Estimated by a model fitted to DFT

C2/m Nb2Se(001)/I4/mcm KInTe2(110) interface
functional: ML-estimated r2SCAN+rVV10
remark: this method failed a lab check: work of separation
interfacial work of separation: 0.68 J m⁻²

film of Be(0001) on BaWO4(101) (scheelite structure)
functional: ML-estimated r2SCAN+rVV10
remark: this method failed a lab check: a work of adhesion's change between two substrates
interfacial work of separation: 0.44 J m⁻²

Cmcm AgCuS(010)/F-43m ThNiSn(110) interface
functional: ML-estimated r2SCAN+rVV10
interfacial work of separation: 2.11 J m⁻²

P4mm BaTiO3(100)/Cmcm AgCuS(010) interface
functional: ML-estimated r2SCAN+rVV10
interfacial work of separation: 0.55 J m⁻²

I-43d Y2C3(110)/Pm-3m Ti3InN(100) interface
functional: ML-estimated r2SCAN+rVV10
interfacial work of separation: 2.51 J m⁻²

Pnnm PtGe2(110)/Pm-3m NiAl(110) interface
functional: ML-estimated r2SCAN+rVV10
interfacial work of separation: 2.26 J m⁻²

Pm-3m TbZn(100)/Pm-3m TbMg(110) interface
functional: ML-estimated r2SCAN+rVV10
interfacial work of separation: 1.73 J m⁻²

P6/mmm NdGa2(10-11) on P6/mmm LaCu2(10-11)
functional: ML-estimated r2SCAN+rVV10
interfacial work of separation: 2.31 J m⁻²